Approximate values from a learned model for known or invented materials

| compound | symmetry | system | theory | work function φ [eV] |
|---|---|---|---|---|
| hafnium niobium germanide Hf₃Nb₂Ge₃ | P6₃/mcm, #193 | (101̄2) surface plane | ML-DFT (PBEsol) | 4.15 |